Estimates for ideal, clean interfaces

Formula, Method, Work of interfacial separation [J m⁻²]
P63/mmc AuSn(10-11) on Im-3m V(100), ML-predicted r2SCAN+rVV10, 3.19
I4/mcm W5Si3(100) on Im-3m Li(100), ML-predicted r2SCAN+rVV10, 2.17